Within ML-r2SCAN+rVV10 with HSE06 band edges, the YF3 (010) (β-YF3 structure)/Ce (001) interface is found to have an n-type SBH of 2.53 eV.
Within ML-r2SCAN+rVV10 with HSE06 band edges, the NaTaO3 (120) (orthorhombic perovskite structure)/Al (111) interface is found to have an n-type SBH of -0.17 eV.
the SiO2 (111) (α-cristobalite structure)/RuAl (110) interface was studied in ML-r2SCAN+rVV10 with HSE06 band edges, where its n-type SBH equals 4.49 eV.
Within ML-r2SCAN+rVV10 with HSE06 band edges, the B2O3 (01−11) (trigonal boria structure)/Sb (0001) interface is found to have an n-type SBH of 3.17 eV.
Al(111) on ZnWO4(010) (wolframite structure) was studied in ML-r2SCAN+rVV10 with HSE06 band edges, where its n-type SBH equals 0.28 eV.
the ZrO2 (001) (baddeleyite structure)/Pt3Sn (111) interface was studied in ML-r2SCAN+rVV10 with HSE06 band edges, where its n-type SBH equals 1.70 eV.
Within ML-r2SCAN+rVV10 with HSE06 band edges, the CaWO4 (112) (scheelite structure)/Sb (0001) interface is found to have an n-type SBH of 1.41 eV.
Within ML-r2SCAN+rVV10 with HSE06 band edges, CuAu(101) on ZrO2(210) (polar orthorhombic hafnia structure) is found to have an n-type SBH of 2.36 eV.
the YVO4 (100) (zircon structure)/Mg (0001) interface was studied in ML-r2SCAN+rVV10 with HSE06 band edges, where its n-type SBH equals 0.19 eV.
the Li-terminated LiAlO2 (101) (γ-LiAlO2 structure)/Mo (110) interface was studied in ML-r2SCAN+rVV10 with HSE06 band edges, where its n-type SBH equals 1.94 eV.
Within ML-r2SCAN+rVV10 with HSE06 band edges, the BaO (001) (rock salt structure)/Os (0001) interface is found to have an n-type SBH of 1.96 eV.
Within ML-r2SCAN+rVV10 with HSE06 band edges, the Ti-terminated PbTiO3 (100) (tetragonal perovskite structure)/Ta (110) interface is found to have an n-type SBH of 0.29 eV.